# Values estimated by a neural network for materials that may not exist (not simulated directly)

Q: What does ML-r²SCAN, quasi-harmonic to first order give for Hf6Ti8SnP6C3 (P-3m1)?
A: The mean linear thermal expansion coefficient at room temperature from r2SCAN is 7.9 ×10⁻⁶ K⁻¹.

Q: What does ML-r2SCAN meta-GGA give for Sc in dilute solid solution in Ta (Im-3m)?
A: The solution energy E_sol (elemental solute reference) is 0.85 eV.